Please note that all values here are machine-learned estimates of the indicated method's results, not actual calculations or measurements. Some random noise has been added.

For the Na(110)/Al₂O₃(0001) (corundum type) interface after the addition of an amount of oxygen equivalent to 0.88 ML (remark: not checked against measurements), the film-substrate work of separation (including relaxation, with the impurity remaining on the surface where it is more stable) at the ML-estimated r2SCAN level of theory is 2.5 J/m^2.
Going by ML-estimated r2SCAN, the interfacial segregation energy for cobalt at an interstitial site sitting between the CuTe film and the Si(110) surface (remark: an idealized interface) should be -1.3 eV.
Property: work of adhesion (energy per area to part the interface into relaxed surfaces, leaving the impurity where the energy is lower); system: the TiAl(101)/Ti-terminated 211 MAX-type Ti₂SnC(0001) interface after the addition of 2.9 atoms of carbon per square nanometre (remark: this method has passed no lab check, and failed one on pairs that react); ML-estimated r2SCAN+rVV10 value: 4.4 J/m^2.
Entry for carbon on the Se sublattice with a single arsenic atom replacing Mo as its nearest neighbour in MoSe₂ monolayer (remark: all defects neutral): ML-estimated HSE06 pair binding energy = about 1.1 eV.
This section concerns an interstitial Cu atom paired with an interstitial vanadium atom in antiferrodistortive strontium titanium trioxide, whose complex binding energy (neutral defects, isolated defects minus complex) in ML-estimated HSE06 is about 0.57 eV.
For a system consisting of Au(001) on HfO₂(111) (baddeleyite type) with 0.75 ML of aluminum between them (remark: this method failed a lab check: a work of adhesion's change between two substrates), the ML-estimated r2SCAN+rVV10 separation energy per unit area (after relaxation, impurity kept on the side that minimizes the energy) is 1.72 J/m^2.
Based on ML-estimated r2SCAN, the work of separation for a film of Rh(001) on X1 oxyorthosilicate-type La₂SiO₅(-101) with chlorine at a dose of 1.1e15 cm^-2 at the interface (remark: not checked against measurements) is estimated at about 0.55 J/m^2.
The value we adopt for the ML-estimated HSE06 E<sub>b</sub> (neutral pair from neutral constituents, isolated defects minus complex) of the Li–B complex (Li<sub>Mg</sub>–B<sub>Mg</sub>) in rocksalt magnesium oxide is 5.83 eV.
Q: What is the ML-estimated HSE06 binding energy of the complex (> 0 is attractive) for neutral pair from neutral constituents for Ag in an interstitial position neighboring Sc in an interstitial position in monoclinic ZrO$_{2}$? A: about -0.2 eV.
The ML-estimated r2SCAN functional places the interfacial work of separation (both surfaces relaxed, impurity retained by the one that binds it more strongly) for antifluorite-type Na₂O(111) covered first with 8.7 fluorine atoms per square nanometre and then with Cr(110) (remark: not checked against measurements) at about 0.46 J/m^2.
The value we adopt for the ML-estimated r2SCAN interfacial dopant segregation energy of a single germanium atom replacing Si at the Si(110) face beneath a layer of PtTe₂ (remark: an idealized interface) is -0.2 eV.
This section concerns selenium replacing oxygen adjacent to selenium replacing oxygen (SeO–SeO) in zircon (ZrSiO₄), whose pairing energy (neutral defects, positive means attraction) in ML-estimated HSE06 is -0.4 eV.
The short answer is that the ML-estimated HSE06 binding energy of the added interstitial for the aluminum interstitial attached to the vacancy-dopant cluster BiV in Ge (remark: all defects neutral) is about 4.25 eV.
With exchange and correlation described by ML-estimated r2SCAN, the segregation energy (energy change on moving the dopant from inside the semiconductor to its most stable interface site) for one zinc atom in an interstitial position sitting between the HfMo₂ film and the SiGe(100) surface (remark: an idealized interface) is about -2.7 eV.
The ML-estimated r2SCAN+rVV10 functional places the work of separation (relaxed, with the impurity staying on whichever surface gives the lower energy) for Si₃N₄(0001) (β-silicon nitride type) coated with Ni(111), with 0.11 ML of nitrogen at the boundary (remark: this method failed its lab check) at 2.2 J/m^2.
In ML-estimated HSE06, the E_b for neutral pair from neutral constituents (> 0 is attractive) associated with a Hf–Ru defect pair (Hf(Y)–Ru(i)) in cubic Y2O3 is 0.60 eV.
The ML-estimated r2SCAN data give the energy of segregation (dopant at the optimal interface site minus dopant in the semiconductor) for an extra chromium atom between lattice sites at an interface site in the Zr₅Si₃/Si(111) stack (remark: an idealized interface) as about -3.24 eV.
Turning to the W_i defect placed at the Tl-on-Ge(111) interface (remark: an idealized interface), the ML-estimated r2SCAN dopant segregation energy (best interface site relative to the semiconductor interior, negative if the interface is preferred) amounts to -1.8 eV.
